| Crystal | Symmetry | System | Functional | Remark | Result |
|---|---|---|---|---|---|
| amorphous Ge25P22In6Se47 | - | - | ML-DFT-r2SCAN | a learned potential made the glass | zero-frequency dielectric constant 14.1 |
| amorphous Ge39Te30Se31 (at.%) | - | - | ML-DFT-r2SCAN | a learned potential made the glass | zero-frequency dielectric constant 18.0 |
| Cs3Mo2O8H | C2/m | - | ML-DFT-r2SCAN | - | incompressibility 22.7 GPa |
| BaGa4O7 | Pmn2_1 | Ca substituting for Ba, in the growth that favours it most | ML-r2SCAN with HSE06 band edges | further charges may be stable | formation energy (EF = Eg/2) 0.73 eV |
| two-layer HfTeS4 | - | - | ML-r2SCAN+rVV10 | this method failed a lab check | interfacial work of separation 0.256 J/m² |
| LaBr3(10-10)/MgF2(100) heterointerface | - | - | ML-r2SCAN+rVV10 with HSE06 band edges | - | valence band offset Ev(LaBr3) − Ev(MgF2) 3.80 eV |
| SrZn2Sn2 | P4/nmm | - | ML-DFT-r2SCAN | - | ΔHf -0.40 eV per atom |
| amorphous BTaO4 on SiGe | - | - | ML-r2SCAN with hybrid band edges | a learned potential made the glass; this method failed a lab check | conduction band offset Ec(BTaO4) − Ec(SiGe) 1.26 eV |
| HfS2 monolayer on an Ag(110) electrode | - | - | ML-r2SCAN+rVV10 with HSE06 band edges | this method failed a lab check | n-SBH 0.23 eV |
| Dy9Ti2Si9Ni4 | P6_3/mcm | (11-22) surface | ML-DFT-PBEsol | - | specific surface energy 1.56 J/m² |
| Mg2IrO4 | Pbca | (010) surface, from the bulk band edges | ML-DFT-HSE06 | - | E_vac − E_VBM 5.47 eV |
| MgAlBiTe | R3m | aluminum–magnesium anti-site defect pair, charge: 0 | ML-r2SCAN+rVV10 | - | close anti-site pair energy 0.49 eV |